Estimates from a network trained on simulations for materials that may not exist.

TiN (100) on top of CuGaTe2 (103) by ML-r2SCAN+rVV10 with HSE06 band edges (remark: this method failed a lab check) -> ΦBn 0.9 eV
Pd (100) on top of Ag2GeO3 (010) by ML-r2SCAN+rVV10 with HSE06 band edges (remark: this method failed a lab check) -> ΦBn 0.3 eV
Pm-3m ScAl3(111) on P-4m2 InGaP2(100) [zincblende (110)] by ML-r2SCAN+rVV10 with HSE06 band edges (remark: this method failed a lab check) -> ΦBn 0.7 eV
Co2B (101) on top of V2O5 (001) by ML-r2SCAN+rVV10 with HSE06 band edges (remark: this method failed a lab check) -> ΦBn 0.3 eV
Sr3SnO (100) on top of Cu2ZnSnS4 (100) by ML-r2SCAN+rVV10 with HSE06 band edges (remark: this method failed a lab check) -> ΦBn 0.4 eV
NbAs (101) on top of InGaAs2 (001) [zincblende (100)] by ML-r2SCAN+rVV10 with HSE06 band edges (remark: this method failed a lab check) -> ΦBn 0.1 eV
PrB6 (111) on top of hexagonal Si3N4 (0001) by ML-r2SCAN+rVV10 with HSE06 band edges (remark: this method failed a lab check; 4f levels left out) -> ΦBn 4.1 eV
Pt2B (10-10) on top of BaMg2Bi2 (0001) by ML-r2SCAN+rVV10 with HSE06 band edges (remark: this method failed a lab check) -> ΦBn 0.6 eV
SrSn (010) on top of BiTaO4 (100), fit 2 by ML-r2SCAN+rVV10 with HSE06 band edges (remark: this method failed a lab check) -> ΦBn 0.7 eV
PdCoO2 (0001) on top of InP (110) by ML-r2SCAN+rVV10 with HSE06 band edges (remark: this method failed a lab check) -> ΦBn 0.4 eV
HfIr3 (111) on top of Cu2CdSiSe4 (110) by ML-r2SCAN+rVV10 with HSE06 band edges (remark: this method failed a lab check) -> ΦBn 0.5 eV
Fm-3m PaN(110) on P4/nmm AcOBr(001) by ML-r2SCAN+rVV10 with HSE06 band edges (remark: this method failed a lab check) -> ΦBn 0.5 eV
P6/mmm LaGa2(10-12) on Pm-3m ScF3(100), fit 2 by ML-r2SCAN+rVV10 with HSE06 band edges (remark: this method failed a lab check) -> ΦBn 1.2 eV
P63/mmc Co(0001) on P21/m ZrSe3(001) by ML-r2SCAN+rVV10 with HSE06 band edges (remark: this method failed a lab check) -> ΦBn 0.1 eV
Fm-3m HfB12(111) on R-3m Bi2Se3(0001) by ML-r2SCAN+rVV10 with HSE06 band edges (remark: this method failed a lab check) -> ΦBn -0.6 eV
NbTe4 (110) on top of AgInO2 (01-12) by ML-r2SCAN+rVV10 with HSE06 band edges (remark: this method failed a lab check) -> ΦBn 0.1 eV
ScAl3 (110) on top of HfGeTe4 (010) by ML-r2SCAN+rVV10 with HSE06 band edges (remark: this method failed a lab check) -> ΦBn 0.3 eV
I4/mcm Pt3Ge(112) on Cmc21 Si2N2O(110) by ML-r2SCAN+rVV10 with HSE06 band edges (remark: this method failed a lab check) -> ΦBn 4.6 eV
TaTe4 (100) on top of N (111) (Fd-3m) by ML-r2SCAN+rVV10 with HSE06 band edges (remark: this method failed a lab check) -> ΦBn 4.0 eV
Th (100) on top of CaSnF6 (11-20) by ML-r2SCAN+rVV10 with HSE06 band edges (remark: this method failed a lab check) -> ΦBn 0.5 eV
CuTe (001) on top of cubic LaAlO3 (100) by ML-r2SCAN+rVV10 with HSE06 band edges (remark: this method failed a lab check) -> ΦBn 3.2 eV
P4/mmm MnIr(112) on I-42d SiO2(110), fit 4 by ML-r2SCAN+rVV10 with HSE06 band edges (remark: this method failed a lab check) -> ΦBn 3.6 eV
Ni5Ge3 (001) on top of hexagonal Si3N4 (10-10) by ML-r2SCAN+rVV10 with HSE06 band edges (remark: this method failed a lab check) -> ΦBn 4.0 eV
TiAl (110) on top of InSb (110) by ML-r2SCAN+rVV10 with HSE06 band edges (remark: this method failed a lab check) -> ΦBn -0.3 eV
Fd-3m LiGa(110) on P-4m2 AlInAs2(100) [zincblende (110)] by ML-r2SCAN+rVV10 with HSE06 band edges (remark: this method failed a lab check) -> ΦBn 0.4 eV
Nb (110) on top of BaNiO3 (11-20) by ML-r2SCAN+rVV10 with HSE06 band edges (remark: this method failed a lab check) -> ΦBn 0.4 eV
Fm-3m Pt(111) on P63/mmc SrAgP(0001) by ML-r2SCAN+rVV10 with HSE06 band edges (remark: this method failed a lab check) -> ΦBn 1.0 eV
YCo5 (0001) on top of K2Te (111) by ML-r2SCAN+rVV10 with HSE06 band edges (remark: this method failed a lab check) -> ΦBn 0.2 eV
YZn (110) on top of Li3Sb (110), fit 3 by ML-r2SCAN+rVV10 with HSE06 band edges (remark: this method failed a lab check) -> ΦBn 0.3 eV
Ag (110) on top of SrMoO4 (101) by ML-r2SCAN+rVV10 with HSE06 band edges (remark: this method failed a lab check) -> ΦBn 1.3 eV
P-6m2 NbN(10-10) on Fd-3m Ge(100) by ML-r2SCAN+rVV10 with HSE06 band edges (remark: this method failed a lab check) -> ΦBn 0.6 eV
TaSi2 (10-10) on top of ZnAs2 (100) by ML-r2SCAN+rVV10 with HSE06 band edges (remark: this method failed a lab check) -> ΦBn 0.5 eV